The following values are all machine-learning estimates of the named functional's results, rather than calculations or measurements. Some random noise has been added.

Here the segregation energy (negative when the best interface site is more stable than a site inside the semiconductor) for an interface between La₅Si₃ and germanium(100) containing an interstitial copper atom (remark: an idealized interface) is given by ML-r²SCAN as -1.8 eV.
In ML-r2SCAN+rVV10, the relaxed work of separation (impurity left on the energetically preferred surface) associated with rhodium(111) on PdCoO₂(011̄2) with 7.3 chlorine atoms per square nanometre between them (remark: this method has passed no lab check, and failed one on pairs that react) is 0.63 J m-2.
Density functional theory with ML-r²SCAN puts the segregation energy (energy change on moving the dopant from inside the semiconductor to its most stable interface site) for the tin-on-Si substitution at the interface between platinum (fcc) and silicon(100) (remark: an idealized interface) at -0.4 eV.
The ML-HSE06 data give the binding energy Eb (neutral defects, isolated defects minus complex) for an oxygen vacancy next to substitutional palladium on the titanium site in rutile (TiO2) as 3.17 eV.
Q: What is the ML-r²SCAN segregation energy (minimum dopant energy over interface sites minus its energy within the semiconductor) for the lithium (bcc)/silicon(111) heterointerface hosting zinc on the Si sublattice (remark: an idealized interface)? A: about -1.51 eV.
The table lists the ML-r²SCAN bulk-to-interface segregation energy for the Au_i defect at the interface that silicon(110) forms with TiCu₂Al (relaxed from COD 1541231) (remark: an idealized interface) as -3.20 eV.
Modelling one carbon atom in place of a host Si atom at the junction of a-In₀.₈Nb₀.₂O₁.₇ and silicon(100) (remark: an idealized interface; a learned potential made the glass) with ML-r²SCAN, one finds that the segregation energy (negative when the best interface site is more stable than a site inside the semiconductor) is -1.35 eV.
What does ML-r²SCAN give for the relaxed separation work of zirconium nitride (110) covered first with boron impurities at 1.4e15 cm⁻² and then with molybdenum(110) (remark: not checked against measurements)? 4.0 J m-2.
ML-r2SCAN+rVV10 separation energy per unit area (after relaxation, impurity kept on the side that minimizes the energy) for magnesium(0001) on V-terminated trivanadium silicide (001) with 5.5e14 atoms/cm² of carbon between them (remark: this method has passed no lab check, and failed one on pairs that react): 2.1 J m-2.
The table lists the ML-r²SCAN segregation energy per dopant atom for an extra fluorine atom between lattice sites at the silicon(100) face beneath a layer of ytterbium (remark: an idealized interface) as about -3.9 eV.
What does ML-r²SCAN give for the work of separation after relaxation of the chromium(110)/sodium tantalate (001) stack with 8.6e14 fluorine atoms per square centimetre between the layers (remark: not checked against measurements)? 1.2 J m-2.
With exchange and correlation described by ML-r2SCAN+rVV10, the work of separation (relaxed separated slabs minus the joined interface, per unit area, with the impurity on its preferred side) for the titanium aluminide (101)/Hf-terminated strontium hafnate (010) junction incorporating aluminum at 3/4 monolayer coverage (remark: this method failed a lab check: a work of adhesion's change between two substrates) is 1.1 J m-2.
The work of separation after relaxation that ML-r²SCAN assigns to palladium(111) on zinc oxide (101̄0) with 2/3 ML of chlorine where the two meet (remark: not checked against measurements) is about 0.48 J m-2.
The short answer is that the ML-r²SCAN interfacial dopant segregation energy for the Cl_i defect placed at the nickel monophosphide (relaxed from COD 1537574)-on-silicon(110) interface (remark: an idealized interface) is -1.6 eV.
The short answer is that the ML-HSE06 binding energy (neutral defects, energy cost of separating the pair) for the vacancy–calcium complex (V<sub>Si</sub>–Ca<sub>Ge</sub>) in zinc-blende SiGe (ordered alloy structure) is about 3.0 eV.
